Formula & Symmetry & Case & Theory & Result \\
\hline
Nb3H7S10N7O15 & Pbcn, no. 60 & - & ML-r²SCAN+rVV10 & mean electron effective mass 9 m_e \\
InSbO3 & Pnma, no. 62 & oxygen vacancy diffusion, ion charge: -2, path: the easiest & ML-r²SCAN+rVV10 on a learned potential's paths & migration barrier 0.6 eV \\
MnGa2S4 & Imma & - & ML-r²SCAN & estimated band gap 0.0 eV \\
Sc3N2 & R-3c, no. 167 & (02-21) face & ML-r²SCAN+rVV10 & surface energy 1.9 J/m2 \\